# Properties predicted by machine learning for materials that may not exist (not calculations)

Gd-Cu-Sn-Pt compound Gd8Cu7Sn8Pt [P6_3mc, #186] | ML-r2SCAN meta-GGA | ωp 1.7 eV
Ni-Ga compound Ni2Ga9 [P2_1/c, #14] | ML-r2SCAN meta-GGA | ωp 4.6 eV
Sc9Cu20Ge10Mo6 [P-3m1, #164] | ML-r2SCAN meta-GGA | ωp 1.9 eV
Ir4Ga5Al4Ac8Ba [C2/m, #12] | ML-r2SCAN meta-GGA | ωp 2.1 eV
La-Rh-Pd compound La5Rh2Pd2 [Cmce, #64] | ML-r2SCAN meta-GGA | ωp 2.3 eV
Pd6La2GeSi [C2/m, #12] | ML-r2SCAN meta-GGA | ωp 3.2 eV
Cu-Rh-Zn compound Cu6RhZn5 [Immm, #71] | ML-r2SCAN meta-GGA | ωp 5.8 eV
yttrium zirconium gallium nitride (Y2Zr4Ga3N3) [C2/c, #15] | ML-r2SCAN meta-GGA | ωp 2.7 eV
Bi2IrO6 [P42/mnm] | ML-r2SCAN meta-GGA | ωp 2.1 eV
Ce-Y-Sn-Au compound Ce2Y2Sn7Au [R3m, #160] | ML-r2SCAN meta-GGA | ωp 2.7 eV
Y-Co-Ga compound Y2Co2Ga [Immm, #71] | ML-r2SCAN meta-GGA | ωp 2.9 eV
calcium bismuth copper oxide (CaBi4Cu3O12) [Im-3, #204] | ML-r2SCAN meta-GGA | ωp 2.2 eV
Nb-In-Cu-Pt compound Nb12InCuPt2 [P1, #1] | ML-r2SCAN meta-GGA | ωp 2.7 eV
thallium copper sulfide (TlCu4S3) [P4/mmm, #123] | ML-r2SCAN meta-GGA | ωp 2.2 eV
Co2Al3Si2Sb3 [I4/mmm, #139] | ML-r2SCAN meta-GGA | ωp 3.9 eV
Pd9Ag2Sn [P4/mmm] | ML-r2SCAN meta-GGA | ωp 4.4 eV